Surrogate-model predictions

| Crystal | Method | Remark | Result |
|---|---|---|---|
| orthorhombic Au₂O₃ (100)/rock-salt KF (100) interface | surrogate r²SCAN+rVV10 | - | work per unit area to separate the interface into two free surfaces 0.48 J/m² |
| hexagonal VB₂ (10-12)/hexagonal LaGa₂ (10-12) interface | surrogate r²SCAN+rVV10 | - | work per unit area to separate the interface into two free surfaces 2.73 J/m² |
| I-42m Cu2HgSiTe4(001) on F-43m ScPtSb(100) | surrogate r²SCAN+rVV10 | - | work per unit area to separate the interface into two free surfaces 1.19 J/m² |
| trigonal Li₂CeN₂ (0001)/hexagonal MoTe₂ (0001) interface | surrogate r²SCAN+rVV10 | - | work per unit area to separate the interface into two free surfaces 0.47 J/m² |
| cubic PdCu₃ (111)/rosiaite-type PbSb₂O₆ (11-20) interface | surrogate r²SCAN+rVV10 | this method failed a lab check: work of separation | work per unit area to separate the interface into two free surfaces 1.58 J/m² |
| CeO₂ (111) covered by Nb (110) | surrogate r²SCAN+rVV10 | this method failed a lab check: a work of adhesion's change between two substrates | reversible work per unit area to separate the interface into two free surfaces 3 J/m² |
| Pa-3 CuS2(110) on P21/c Pt5Se4(001) | surrogate r²SCAN+rVV10 | - | work per unit area to separate the interface into two free surfaces 0.73 J/m² |
| tetragonal Cu₂HgGeS₄ (103)/hexagonal MoS₂ (0001) interface | surrogate r²SCAN+rVV10 | - | work per unit area to separate the interface into two free surfaces 0.27 J/m² |
| fcc Ag (110)/TiSi₂ (010) [Cmcm] interface | surrogate r²SCAN+rVV10 | - | work per unit area to separate the interface into two free surfaces 2.05 J/m² |
| hexagonal Dy (10-11)/tetragonal CoPt (101) interface | surrogate r²SCAN+rVV10 | - | work per unit area to separate the interface into two free surfaces 3.87 J/m² |
| trigonal Sb₂Te (0001)/rutile RuO₂ (110) interface | surrogate r²SCAN+rVV10 | - | work per unit area to separate the interface into two free surfaces 0.95 J/m² |
| tetragonal CuAl₂ (101)/hexagonal Cd (10-10) interface | surrogate r²SCAN+rVV10 | - | work per unit area to separate the interface into two free surfaces 1.54 J/m² |